Rough figures, taken from calculations and perturbed at random

low quartz (silicon(IV) oxide), pair made of arsenic at the silicon position and arsenic at the silicon position (AsSi–AsSi) / approximate HSE06 hybrid DFT / binding energy (positive if they attract) (As_Si(+1) + As_Si(+1) → As_Si–As_Si(+2)) -1.43 eV
hafnium dioxide (HfO2) in Pca21, #29, pair made of the oxygen vacancy and the oxygen vacancy (VO–VO) / approximate HSE06 hybrid DFT / binding energy (positive if they attract) (v_O(0) + v_O(0) → v_O–v_O(0)) 0.26 eV
wurtzite aluminium nitride in P63mc, #186, pair made of zirconium at the aluminum position and boron at the aluminum position (ZrAl–BAl) / approximate HSE06 hybrid DFT / transition level below conduction band (+2/+1) 4.86 eV
alpha-aluminium oxide in R-3c, #167, pair made of titanium at the aluminum position and gallium at the aluminum position (TiAl–GaAl) / approximate HSE06 hybrid DFT / binding energy (positive if they attract) (Ga_Al(0) + Ti_Al(-1) → Ga_Al–Ti_Al(-1)) 0.22 eV
wurtzite gallium mononitride in P63mc, #186, pair made of tin at the gallium position and manganese at the gallium position (SnGa–MnGa) / approximate HSE06 hybrid DFT / transition level above valence band (+1/0) 1.3 eV
hafnium zirconate (HfZrO4) in Pc, #7, pair made of the zirconium vacancy and fluorine at the oxygen position (VZr–FO), chemically ordered alloy / approximate HSE06 hybrid DFT (remark: F_O–v_Zr can rearrange into a lower defect; v_Zr can rearrange into a lower defect) / binding energy (positive if they attract) (F_O(+1) + v_Zr(-2) → F_O–v_Zr(-1)) 1.46 eV